Predictions of a model fitted to DFT for known or invented materials (not first-principles results)

crystal; functional; remark; energy of formation [eV per atom]
amorphous Si25.6Y7.1Sc2.8O61.2N3.2; ML-r2SCAN; a learned potential made the glass; -3.02
amorphous As37Sb15Se48; ML-r²SCAN+D3; a learned potential made the glass; -0.03